Task: estimate the ML-r²SCAN+rVV10 result for Fe(110)/WC-terminated W2C(110) (remark: this method failed a lab check).
Answer: work of separation 4.54 J/m2

Task: estimate the ML-r2SCAN meta-GGA result for Zr3W on amorphous SiO2 (remark: a learned potential made the glass).
Answer: unrelaxed W_ad 3.02 J/m2

Q: What does ML-r2SCAN meta-GGA give for Sc3Fe (Pm-3m)?
A: The plasma frequency is 2.77 eV.

Task: estimate the ML-r²SCAN+rVV10 result for a monoclinic HfZrO4(001) [ferroelectric hafnia (100)]/orthorhombic SiB3(110) stack (remark: this method failed a lab check).
Answer: work of separation 2.00 J/m2

Task: estimate the ML-r2SCAN meta-GGA result for BaAuInSi2 (I4mm).
Answer: K_0 68 GPa

Task: estimate the ML-r2SCAN meta-GGA result for the (100) facet of NiHg (Pm-3m).
Answer: electron work function 4.30 eV

Q: What does ML-HSE06 + spin-orbit coupling give for Al0.1875Ga0.8125As0.25P0.75/GaAs on GaAs(110) (remark: this method failed a lab check)?
A: The conduction band offset (GaAs relative to Al0.1875Ga0.8125As0.25P0.75) is -0.19 eV.

Q: What does ML-r²SCAN with HSE06 band edges give for a Cu dopant on a Zr site in polar orthorhombic ZrO2 (in the growth that favours it most) (remark: further charges may be stable)?
A: The midgap formation energy is 0.97 eV.

Q: What does ML-r²SCAN+rVV10 give for the Ta2Se–1L-InSe interface?
A: The work per unit area to rigidly separate the interface is 0.30 J/m2.

Q: What does ML-r2SCAN meta-GGA give for the (111) facet of KSrAlSb2 (P2/m)?
A: The ionisation energy is 3.54 eV.

Q: What does ML-r²SCANh give for Sr3Zn3Pd2S4O8 (P-1) (remark: without LO-TO splitting)?
A: The highest-frequency Γ mode without LO–TO splitting is 871 cm^-1.

Task: estimate the ML-r²SCAN with HSE06 band edges result for an As dopant on an O site in CaMoO3 (Cmcm) (remark: further charges may be stable).
Answer: ε(+1/0) − E_v 0.67 eV

Q: What does an ML model of a dielectric-dependent hybrid + spin-orbit coupling give for the junction between KNb0.25Ta0.75O3 and AgNb0.5Ta0.5O3, strained to SrTiO3 (001) (remark: this method failed a lab check)?
A: The conduction band offset (AgTa0.5Nb0.5O3 relative to KTa0.75Nb0.25O3) is -0.02 eV.

Q: What does ML-r²SCAN+rVV10 give for glassy Si27.7Al7.8O59.3N5.2 (remark: a learned potential made the glass)?
A: The E-modulus is 87 GPa.

Q: What does ML-r²SCAN+rVV10 give for amorphous Sb15Ge4Se81 (remark: a learned potential made the glass)?
A: The mass density is 4.62 g cm⁻³.

Task: estimate the ML-r²SCAN with HSE06 band edges result for a N dopant on an O site in Cu3GeO5 (P2/m) (remark: further charges may be stable).
Answer: ε(0/-1) − E_v 1.51 eV